Learned estimates of DFT results for possibly hypothetical materials (not calculations)

Task: estimate the ML-DFT-r2SCAN result for Hf2Ni3Ru3Sn3Ti13 (#187).
Answer: predicted electronic band gap 0.0 eV